Estimates for ideal, clean interfaces

1. Na2Se(110) with an Os(10-11) overlayer: ML-predicted r2SCAN+rVV10 (remark: this method failed a lab check: work of separation) work of separation W_sep 1.4 J/m^2
2. tetragonal ZrO2(101) with a MnPd(110) overlayer: ML-predicted r2SCAN+rVV10 (remark: this method failed a lab check: work of separation) work of separation W_sep 1.3 J/m^2
3. R3m NiS(02-21) on P4/mmm TiAl(101): ML-predicted r2SCAN+rVV10 work of separation W_sep 3.1 J/m^2
4. SrAg5(0001) with a hexagonal Co(0001) overlayer: ML-predicted r2SCAN+rVV10 work of separation W_sep 2.5 J/m^2
5. Al(100) with a Ba2Nb5O9(001) overlayer: ML-predicted r2SCAN+rVV10 work of separation W_sep 1.3 J/m^2
6. Co(0001)–TiSi-terminated Mn5Si3-structured Ti5Si3(10−11) interface: ML-predicted r2SCAN+rVV10 (remark: this method has passed no lab check, and failed one on pairs that react) work of separation W_sep 3.8 J/m^2
7. Th(111) with a WB(001) overlayer: ML-predicted r2SCAN+rVV10 work of separation W_sep 3.7 J/m^2
8. Sn(110) with a Ni3N(0001) overlayer: ML-predicted r2SCAN+rVV10 work of separation W_sep 3 J/m^2
9. monoclinic HfZrO4(001) [ferroelectric hafnia (100)] with a PtAl(100) overlayer: ML-predicted r2SCAN+rVV10 (remark: this method failed a lab check: work of separation) work of separation W_sep 1.8 J/m^2
10. InVO4(010) with a MgAl2O4(111) overlayer: ML-predicted r2SCAN+rVV10 work of separation W_sep 1.4 J/m^2
11. LiRhO2(10-14) with a CuRhO2(01-12) overlayer: ML-predicted r2SCAN+rVV10 work of separation W_sep 2.5 J/m^2
12. CdAs2O6(10-11) with a Li2ZrF6(10-11) overlayer: ML-predicted r2SCAN+rVV10 work of separation W_sep 1 J/m^2
13. Ar(111) with a TiO2(110) [P4_2/mnm] overlayer: ML-predicted r2SCAN+rVV10 work of separation W_sep 0.2 J/m^2
14. La2SiO5(010) with a PdGe(101) overlayer: ML-predicted r2SCAN+rVV10 (remark: this method failed a lab check: work of separation) work of separation W_sep 1 J/m^2
15. TiO2(100) [P4_2/mnm] with a TiSe(10-10) overlayer: ML-predicted r2SCAN+rVV10 (remark: this method failed a lab check: work of separation) work of separation W_sep 0.9 J/m^2
16. RbLuSe2(10-14) with a CuGaS2(110) overlayer: ML-predicted r2SCAN+rVV10 work of separation W_sep 0.5 J/m^2
17. P6/mmm HfB2(11-20) on Pnna SnWO4(010): ML-predicted r2SCAN+rVV10 (remark: this method failed a lab check: work of separation) work of separation W_sep 1.7 J/m^2
18. Sr2ZnN2(001) with a Fe3Si(100) overlayer: ML-predicted r2SCAN+rVV10 (remark: this method failed a lab check: work of separation) work of separation W_sep 2.2 J/m^2
19. tetragonal ZrO2(100) with a TiSi2(021) [Cmcm] overlayer: ML-predicted r2SCAN+rVV10 (remark: this method failed a lab check: work of separation) work of separation W_sep 1 J/m^2
20. P312 SrGeTeO6(0001) on Fm-3m K2Te(111): ML-predicted r2SCAN+rVV10 work of separation W_sep 1 J/m^2
21. WSe2(0001) with a TaGe2(0001) overlayer: ML-predicted r2SCAN+rVV10 (remark: this method failed a lab check: work of separation) work of separation W_sep 0.6 J/m^2
22. Zn(0001)–Al-terminated 211 MAX-structured V2AlC(0001) interface: ML-predicted r2SCAN+rVV10 (remark: this method has passed no lab check, and failed one on pairs that react) work of separation W_sep 1.7 J/m^2
23. Pm-3m YB6(110) on I4/mmm Gd2BiO2(103): ML-predicted r2SCAN+rVV10 work of separation W_sep 2 J/m^2
24. NiSi2(111) with an YCu5(10-10) overlayer: ML-predicted r2SCAN+rVV10 work of separation W_sep 2.7 J/m^2
25. TaP(103) with a Hf(10-10) overlayer: ML-predicted r2SCAN+rVV10 work of separation W_sep 4.4 J/m^2
26. AlPO4(0001) with a TaNi3(001) overlayer: ML-predicted r2SCAN+rVV10 (remark: this method failed a lab check: work of separation) work of separation W_sep 1.6 J/m^2
27. Pa-3 PdAs2(110) on P21/m Ta2Se3(10-1): ML-predicted r2SCAN+rVV10 work of separation W_sep 0.6 J/m^2
28. Ta2C(10-10) with a Sn(110) overlayer: ML-predicted r2SCAN+rVV10 work of separation W_sep 3.3 J/m^2
29. P4/mmm Ba2Nb5O9(001) on Pm-3m BaSnO3(100): ML-predicted r2SCAN+rVV10 (remark: this method failed a lab check: work of separation) work of separation W_sep 3.2 J/m^2
30. Rb3AuO(110) with a Mo5Ge3(110) overlayer: ML-predicted r2SCAN+rVV10 (remark: this method failed a lab check: work of separation) work of separation W_sep 0.9 J/m^2
31. Zr3O(0001) with a PrB6(111) overlayer: ML-predicted r2SCAN+rVV10 work of separation W_sep 3.8 J/m^2
32. V3B4(112) with an Ag(110) overlayer: ML-predicted r2SCAN+rVV10 work of separation W_sep 2.3 J/m^2